SrZnNiF6 (space group P-31c); ML-r²SCAN+U and HSE06; electronic permittivity: 2.12
TiO₂F₃ (space group P-1, #2); ML-r²SCAN+rVV10 and HSE06; electronic permittivity: 2.45
Sn2P2O7 (space group P-1); ML-DFT-HSE06; electronic permittivity: 3.25
Hf₃Li₄O₈ (space group P4₁32, #213); ML-DFT-r2SCAN; electronic permittivity by r2SCAN: 3.56
Ga₂Ca₃As₂S₂ (space group R-3m, #166); ML-DFT-r2SCAN; electronic permittivity by r2SCAN: 7.93
ordered K₀.₇₅Rb₀.₂₅H₃Se₃O₃ (space group Pc, #7); ML-r²SCAN and r²SCAN+rVV10; electronic permittivity: 3.48
GdSrO₂I (space group I-4, #82); ML-DFT-r2SCAN; electronic permittivity: 4.00
MgTmSrSi₂P₉ (space group I-4, #82); ML-DFT-r2SCAN; electronic permittivity by r2SCAN: 10.1
CdLi₄O₃ (space group Cc, #9); ML-DFT-r2SCAN; electronic permittivity by r2SCAN: 3.41
CdGa4Sb4Se (space group R3m); ML-DFT-r2SCAN; electronic permittivity by r2SCAN: 13.3
Sr2Y2Se5 (space group Cmcm); ML-DFT-HSE06; electronic permittivity: 5.60
In₈VMn₃O₁₆ (space group Pnnm, #58); ML-DFT-HSE06; electronic permittivity: 4.33
CrDyCaSiO₅ (space group Pna2₁, #33); ML-DFT-HSE06; electronic permittivity: 3.89
Rb4PtO4 (space group C2/m); ML-DFT-r2SCAN; electronic permittivity by r2SCAN: 3.97
CsK₂YbAs₂O₈ (space group P-3m1, #164); ML-r²SCAN and HSE06; electronic permittivity: 2.69
FeMnLa₃Te₇ (space group P6₃, #173); ML-DFT-HSE06; electronic permittivity: 10.0